Machine-learning estimates, not calculations

Task: estimate the ML-DFT-r2SCAN result for Zr migration by the vacancy mechanism in SiC (space group P63mc) (4H, on Si's site, paired with a vacancy of Si, charge 0).
Answer: migration barrier 5.07 eV